| formula | symmetry | case | method | heat capacity weighted anharmonic linewidth percent of frequency |
|---|---|---|---|---|
| C37H28O4 | F-43m, cubic | temperature: 300 K | ML-r2SCAN+rVV10 | 3.47 |
| InAl2SbAs2 | Cmc21, orthorhombic | temperature: 300 K | ML-r2SCAN+rVV10 | 0.45 |
| Mg10Si3O14F4 | Pnnm | at 300 K | ML-r2SCAN meta-GGA | 1.11 |
| sodium cuprate(III) (NaCuO2) | C2/m, monoclinic | temperature: 300 K | ML-r2SCAN meta-GGA | 1.56 |
| Na7Y3Sc3GaTe14 | Cc, monoclinic | temperature: 300 K | ML-r2SCAN meta-GGA | 4.23 |
| BaAc2MnTe5 | I4/mcm, tetragonal | temperature: 300 K | ML-r2SCAN+rVV10 | 3.76 |
| AgSeS5 | P-1, triclinic | temperature: 300 K | ML-r2SCAN+rVV10 | 5.20 |
| PoAs3S8 | P-3m1 | at 300 K | ML-r2SCAN+rVV10 | 4.54 |